# Neural-network predictions for real and hypothetical materials (not calculations)

We ran ML-r2SCAN+rVV10 on cubic SrHg(110) on top of cubic GaN(100) (remark: this method failed a lab check) and found that its work of interfacial separation is 2.60 J/m2.

When Pm-3n Nb3Te(111) on P63/mmc Be(0001) is calculated with ML-r2SCAN+rVV10 (remark: this method failed a lab check), the work of interfacial separation is 3.31 J/m2.

We ran ML-r2SCAN+rVV10 on cubic CdTe(110) on top of ferroelectric orthorhombic HfO<sub>2</sub>(100) (remark: this method failed a lab check) and found that its work of interfacial separation is 0.39 J/m2.

When cubic SrO(100) on top of X<sub>1</sub>-La<sub>2</sub>SiO<sub>5</sub>(010) is calculated with ML-r2SCAN+rVV10 (remark: this method failed a lab check), the work of interfacial separation is 0.77 J/m2.

We ran ML-r2SCAN+rVV10 on Cmcm Sr2Ta2O7(010) on Pm-3m LaSn3(110) (remark: this method failed a lab check) and found that its work of interfacial separation is 0.98 J/m2.

When cubic Y<sub>2</sub>O<sub>3</sub>(110) on top of spinel ZnAl<sub>2</sub>S<sub>4</sub>(111) is calculated with ML-r2SCAN+rVV10 (remark: this method failed a lab check), the work of interfacial separation is 1.86 J/m2.

When hexagonal BN(0001) on top of hexagonal Nb<sub>2</sub>GaC(0001), fit 2 is calculated with ML-r2SCAN+rVV10 (remark: this method failed a lab check), the work of interfacial separation is 1.15 J/m2.

We ran ML-r2SCAN+rVV10 on P-3m1 CaI2(0001) on R-3c Ba3W2O9(01-12) (remark: this method failed a lab check) and found that its work of interfacial separation is 0.23 J/m2.

When rhombohedral PdCoO<sub>2</sub>(01-12) on top of h-YInO<sub>3</sub>(11-20) is calculated with ML-r2SCAN+rVV10 (remark: this method failed a lab check), the work of interfacial separation is 1.32 J/m2.

We ran ML-r2SCAN+rVV10 on cubic LaN(100) on top of HfOS(100) [P2<sub>1</sub>3] (remark: this method failed a lab check) and found that its work of interfacial separation is 2.16 J/m2.

When tetragonal TaO<sub>2</sub>(100) on top of monoclinic Cu<sub>2</sub>GeSe<sub>3</sub>(010) is calculated with ML-r2SCAN+rVV10 (remark: this method failed a lab check), the work of interfacial separation is 0.77 J/m2.

We ran ML-r2SCAN+rVV10 on orthorhombic Bi<sub>2</sub>O<sub>2</sub>S(110) on top of cubic PbTe(110) (remark: this method failed a lab check) and found that its work of interfacial separation is 0.44 J/m2.

We ran ML-r2SCAN+rVV10 on orthorhombic FeP<sub>2</sub>(010) on top of cubic Ge(100) (remark: this method failed a lab check) and found that its work of interfacial separation is 1.69 J/m2.

When tetragonal Pt<sub>3</sub>Ge(112) on top of 4H SiC(11-20) is calculated with ML-r2SCAN+rVV10 (remark: this method failed a lab check), the work of interfacial separation is 3.28 J/m2.

When orthorhombic NbB(001) on top of tetragonal Zr<sub>3</sub>GeO<sub>8</sub>(001) is calculated with ML-r2SCAN+rVV10 (remark: this method failed a lab check), the work of interfacial separation is 2.41 J/m2.

When tetragonal ScVO<sub>4</sub>(101) on top of tetragonal SnO<sub>2</sub>(101) is calculated with ML-r2SCAN+rVV10 (remark: this method failed a lab check), the work of interfacial separation is 1.29 J/m2.

When orthorhombic CaBr<sub>2</sub>(010) on top of xenotime TbPO<sub>4</sub>(110) is calculated with ML-r2SCAN+rVV10 (remark: this method failed a lab check), the work of interfacial separation is 0.66 J/m2.

We ran ML-r2SCAN+rVV10 on P63/mmc PdTe(10-10) on P63/mmc MoAs(10-10) (remark: this method failed a lab check) and found that its work of interfacial separation is 1.21 J/m2.

When orthorhombic SrGd<sub>2</sub>O<sub>4</sub>(100) on top of monoclinic ScTaO<sub>4</sub>(11-1) is calculated with ML-r2SCAN+rVV10 (remark: this method failed a lab check), the work of interfacial separation is 1.27 J/m2.

When P6/mmm LaZn5(10-10) on P-62m NaO(0001) is calculated with ML-r2SCAN+rVV10 (remark: this method failed a lab check), the work of interfacial separation is 4.19 J/m2.

When Fm-3m BaF2(110) on P63/mmc La(0001) is calculated with ML-r2SCAN+rVV10 (remark: this method failed a lab check), the work of interfacial separation is 0.83 J/m2.

When MAX-phase Ti<sub>2</sub>GaN(0001) on top of tetragonal CaO<sub>2</sub>(001) is calculated with ML-r2SCAN+rVV10 (remark: this method failed a lab check), the work of interfacial separation is 6.96 J/m2.

We ran ML-r2SCAN+rVV10 on R-3m PtCoO2(0001) on R-3m TlScO2(0001) (remark: this method failed a lab check) and found that its work of interfacial separation is 2.24 J/m2.

When hexagonal WSe<sub>2</sub>(0001) on top of trigonal MgCl<sub>2</sub>(0001) is calculated with ML-r2SCAN+rVV10 (remark: this method failed a lab check), the work of interfacial separation is 0.23 J/m2.